These calculated values have been blurred a little, so none is exact

crystal  symmetry  system  theory  remark  result
HfZrO4 (HZO)  No. 7  carbon-nitrogen pair (C_O–N_O), an ordered alloy  approximate hybrid DFT (HSE06)  the host may rearrange around C_O–N_O(+7); C_O–N_O(+7) may not be converged; the host may rearrange around C_O(+6); C_O(+6) may not be converged; a level of C_O–N_O may be missing  pairing energy (C_O^{6+} + N_O^{+} -> (C_O–N_O)^{7+}, positive means attraction) -0.14 eV
wurtzite gallium nitride  -  manganese-vacancy pair (Mn_Ga–V_N)  approximate hybrid DFT (HSE06)  -  pairing energy (Mn_Ga^{+} + V_N^{+} -> (Mn_Ga–V_N)^{2+}, positive means attraction) 0.02 eV